According to ML-r²SCAN+U, La2VCu3Tc2O10 [C2/m, #12] has a predicted bandgap of 0.71 eV.
According to ML-r²SCAN+rVV10, In2O3(0001) (corundum structure) with a Bi(0001) overlayer (remark: this method failed a lab check) has a separation work of 0.66 J/m2.
At the ML-r²SCAN level, BaY2TiPb6O15 [C2/m, #12] shows a G of 51 GPa.
According to an ML model of a dielectric-dependent hybrid + SOC, the LaScO3–BaHf0.5Sn0.5O3 heterointerface on SrTiO3(001) (remark: this method failed a lab check) has a VBO (LaScO3 − BaHf0.5Sn0.5O3) of 0.64 eV.
At the ML model of a dielectric-dependent hybrid + SOC level, the Ba0.5Sr0.5TiO3–CaHfO3 heterointerface on NaTa0.25Nb0.75O3(001) (remark: this method failed a lab check) shows a CBO (CaHfO3 − Ba0.5Sr0.5TiO3) of 2.75 eV.
According to ML-r²SCAN+rVV10, amorphous aluminum boron phosphorus oxide (Al0.46B0.42P0.12O1.62) (remark: a learned potential made the glass) has a volumetric mass density of 2.43 g/cm^3.
At the ML-r²SCAN+rVV10 level, the Pnma PtGe(001)/P-3m1 AgScSe2(10-10) interface (remark: this method failed a lab check) shows an ideal work of separation (W_sep) of 1.09 J/m2.
According to ML-HSE06, the Cu4Pd3O10(010) surface [Cmce, #64] (from the bulk band edges) has an ionization potential (IP) of 7.20 eV.